Predictions of a model fitted to DFT:

## Ba$_{2}$AuBi (Fm-3m, no. 225)
ML-r2SCAN and r2SCAN+rVV10 results
RI: 4.24

## Sr2Ho6Si4Se3O17 (P1)
ML-r2SCAN meta-GGA results
RI: 2.00

## Cs$_{2}$NpCl$_{4}$F$_{2}$ (C2/m, no. 12)
ML-HSE06 hybrid DFT results
RI: 1.615

## Ca$_{2}$FeH$_{6}$ (Fm-3m, no. 225)
ML-r2SCAN meta-GGA results
RI: 2.05

## LiTiO(AsO$_{4}$) (Pnma, no. 62)
ML-r2SCAN meta-GGA results
RI: 1.93

## KHBr2 (I4/mcm)
ML-r2SCANh, of the electrons alone, at long wavelengths results
RI: 1.658

## Ba$_{4}$Ra$_{6}$Fe$_{5}$Sb$_{5}$O$_{30}$ (C2/m, no. 12)
ML-HSE06 hybrid DFT results
RI: 2.09

## CsAl$_{9}$Sb$_{4}$Se$_{6}$S$_{6}$ (Pna2$_{1}$, no. 33)
ML-r2SCAN and r2SCAN+rVV10 results
RI: 2.38

## MgCu4O8 (R-3m)
ML-HSE06 hybrid DFT results
RI: 2.62

## Na$_{4}$Be$_{3}$Zn$_{3}$S$_{8}$ (P3m1, no. 156)
ML-HSE06 hybrid DFT results
RI: 2.08

## Na$_{2}$SiS$_{3}$ (P2$_{1}$/c, no. 14)
ML-r2SCAN meta-GGA results
RI: 1.92

## Sr$_{2}$GeO$_{4}$ (P2$_{1}$/c, no. 14)
ML-HSE06, of the electrons alone, at long wavelengths results
RI: 1.76